Estimates, from a fitted model

# ML-estimated band gap [eV]
Rb3K(MoO4)2 = 4.76
Na3N0.2P0.8 = 1.29
Hg3As2Se8 = 1.57
TaRhSn = 1.37
Bi3AsS5Br2 [Cc] = 1.63
Sr3CuTa2O9 = 2.70
Li1.92Tl0.08ZrTeO6 = 3.87
Gd4Ti0.95Nb0.05Se4O4 = 0.34
CaZrO0.4S2.6 = 2.37
Bi7.909Ge2.043Hg0.04Se24Sr8.007 = 0.72
K2CdGe2Se6 [Cc] = 2.20
Sr2Cu(FO)2 [I4/mmm] = 2.12
Rb1.56Ni0.72Ti7.28O16 = 2.55
Sr5Ta3.23Nb0.77O15 = 4.20
Sc0.2Al1.8O3 = 7.55
Tb5As2S9Br3 [Pbcm] = 2.29